amorphous Ga<sub>2</sub>O<sub>3</sub>–CaO (60 mol% Ga<sub>2</sub>O<sub>3</sub>, 40 mol% CaO)
functional: ML-r2SCAN
remark: a learned potential made the glass
formation energy: -2.45 eV/atom

crystalline Mo<sub>3</sub>Ru on an a-HfO<sub>2</sub> substrate
functional: ML-r2SCAN
remark: a learned potential made the glass
unrelaxed work of separation: 2.66 J/m²

Co(0001) on MoN-ended MoN(11−20) (δ-MoN structure)
functional: ML-r²SCAN+rVV10
remark: this method failed a lab check
work of separation: 3.61 J/m²

K<sub>4</sub>CaBr<sub>6</sub> (R-3c)
functional: ML-r²SCAN and r²SCAN+rVV10
static dielectric constant: 5.85

monolayer PtSe2 on Cd(10-10)
functional: ML-r²SCAN+rVV10 with HSE06 band edges
remark: this method failed a lab check
electron barrier: 0.68 eV

NiAl(110) on Ga2O3(100) (β-gallia structure)
functional: ML-r²SCAN+rVV10
remark: this method failed a lab check
work of separation: 0.86 J/m²

Cs<sub>4</sub>WO<sub>5</sub> (I4/m)
functional: ML-HSE06
predicted band gap: 4.08 eV

tetragonal Ga<sub>2</sub>AsP(100) [zincblende (110)]/c-BN(110) junction
functional: ML-r²SCAN+rVV10 with HSE06 band edges
valence offset (film less substrate): 2.29 eV